non-crystalline Ti0.72Ca0.28OxNy (N/(N+O) = 0.3); ML-r2SCAN with HSE06's shift (remark: a learned potential made the glass; this method failed a lab check); estimated Tauc gap: 3.37 eV